# A fitted model's guesses

Calculations on Ba2Cu2Cd2Se5 [C2/m] with ML-r²SCAN yield a hole polaron mass of 1.14 m_e.

Calculations on NaHf2N3 [P63/mmc] with ML-r²SCAN yield an estimated least direct gap of 2.64 eV.